compound & space group & system & functional & E_surf [J/m²] \\
\hline
V2C & Pnma, orthorhombic & (211) slab & ML-DFT (r2SCAN) & 3.21 \\